ML estimates for known or invented materials (not first-principles results).

[ML-r2SCAN] largely disordered Al3Lu/a-HfO2 interface (remark: a learned potential made the glass; this method failed a lab check): effective work function = 3.49 eV